Estimates for ideal, clean interfaces

When the cubic Ir(110)/hexagonal K₃Bi(0001) interface is calculated with ML-r²SCAN+rVV10 (remark: this method failed a lab check: work of separation), the separation work is 1.5 J/m². We ran ML-r²SCAN+rVV10 on the cubic LuRh₂(111)/tetragonal TiAl₃(001) interface and found that its separation work is 4.57 J/m². We ran ML-r²SCAN+rVV10 on the cubic NaI(100)/cubic Li₂AgSb(100) interface and found that its separation work is 0.6 J/m². When Fm-3m Ni(110) on I4/mcm KInTe2(100) is calculated with ML-r²SCAN+rVV10 (remark: this method failed a lab check: work of separation), the separation work is 1.74 J/m². We ran ML-r²SCAN+rVV10 on P42/n Nb3Si(100) on Fm-3m ZrN(100) and found that its separation work is 2.69 J/m². When Sb(0001)/VN(110) is calculated with ML-r²SCAN+rVV10 (remark: this method has passed no lab check, and failed one on pairs that react), the ideal work of separation (W_sep) is 1.26 J/m². We ran ML-r²SCAN+rVV10 on the tetragonal CoPt(001)/tetragonal CuAu(101) interface and found that its separation work is 3.28 J/m². We ran ML-r²SCAN+rVV10 on the hexagonal Ru(101̄1)/rhombohedral CaSnO₃(0001) interface (remark: this method failed a lab check: work of separation) and found that its separation work is 1.04 J/m². When the orthorhombic YCrO₃(110)/cubic K₂S(111) interface is calculated with ML-r²SCAN+rVV10, the separation work is 1.13 J/m². We ran ML-r²SCAN+rVV10 on the tetragonal TaRu(111)/tetragonal RuO₂(100) interface and found that its separation work is 4.07 J/m². We ran ML-r²SCAN+rVV10 on Im-3m Mo(110) on Pnma HfSi(110) and found that its separation work is 4.02 J/m². When the hexagonal La(0001)/cubic ScPtSb(110) interface is calculated with ML-r²SCAN+rVV10 (remark: this method failed a lab check: work of separation), the separation work is 2.31 J/m². We ran ML-r²SCAN+rVV10 on the cubic Ir(100)/hexagonal Re(0001) interface and found that its separation work is 6.16 J/m². We ran ML-r²SCAN+rVV10 on the hexagonal Ti(0001)/rhombohedral RbLaS₂(0001) interface (remark: this method failed a lab check: work of separation) and found that its separation work is 0.28 J/m². We ran ML-r²SCAN+rVV10 on the cubic ThN(100)/cubic Cu(111) interface and found that its separation work is 2.43 J/m². When the tetragonal Zr₉S₂(001)/cubic AgSbF₆(100) interface is calculated with ML-r²SCAN+rVV10 (remark: this method failed a lab check: work of separation), the separation work is 4.36 J/m². When the cubic TiC(100)/tetragonal Cu₂CdSnTe₄(101) interface is calculated with ML-r²SCAN+rVV10 (remark: this method failed a lab check: work of separation), the separation work is 0.91 J/m². We ran ML-r²SCAN+rVV10 on the tetragonal Ti₅Si₄(001)/trigonal Li₂ZrF₆(101̄0) interface (remark: this method failed a lab check: work of separation) and found that its separation work is 0.91 J/m². We ran ML-r²SCAN+rVV10 on the cubic LuIr₂(111)/cubic LiBr(100) interface (remark: this method failed a lab check: work of separation) and found that its separation work is 0.87 J/m². We ran ML-r²SCAN+rVV10 on the cubic GaAs(111)A/rhombohedral Sr₂NI(0001) interface and found that its separation work is 0.53 J/m². When the cubic K₂S(111)/cubic ZnTe(111)B interface is calculated with ML-r²SCAN+rVV10, the separation work is 0.58 J/m². When P4/mmm TiAlN2(001) [rock salt (100)] on I-42d AgInTe2(001) is calculated with ML-r²SCAN+rVV10 (remark: this method failed a lab check: work of separation), the separation work is 1.27 J/m². We ran ML-r²SCAN+rVV10 on the cubic Pd(100)/SiC(100) (F4̄3m) interface (remark: this method failed a lab check: work of separation) and found that its separation work is 5.28 J/m². When Cmcm Hf3AlN(021) on I4/m Nb4N5(100) is calculated with ML-r²SCAN+rVV10, the separation work is 3.61 J/m². We ran ML-r²SCAN+rVV10 on Pm-3m ZrIr3(111) on Pnma SnSe(100) (remark: this method failed a lab check: work of separation) and found that its separation work is 1.96 J/m². We ran ML-r²SCAN+rVV10 on I4/mcm Ir3Si(001) on P-3m1 Ti2O(01-11) and found that its separation work is 5.46 J/m². We ran ML-r²SCAN+rVV10 on the cubic SrTl(110)/cubic DyH₂(110) interface and found that its separation work is 1.13 J/m². We ran ML-r²SCAN+rVV10 on Na(110)/Ti-ended Ti₃AlC₂(0001) (remark: this method has passed no lab check, and failed one on pairs that react) and found that its ideal work of separation (W_sep) is 1.31 J/m². We ran ML-r²SCAN+rVV10 on the cubic CdTe(110)/orthorhombic ThSe₂(100) interface and found that its separation work is 0.31 J/m². We ran ML-r²SCAN+rVV10 on the cubic YNi₂(100)/tetragonal Ba₄As₂O(001) interface (remark: this method failed a lab check: work of separation) and found that its separation work is 1.86 J/m². When the hexagonal Hf₂S(0001)/cubic TiRu(111) interface is calculated with ML-r²SCAN+rVV10, the separation work is 4.77 J/m². We ran ML-r²SCAN+rVV10 on the orthorhombic Ru₂Si(001)/cubic Au(100) interface and found that its separation work is 2.82 J/m².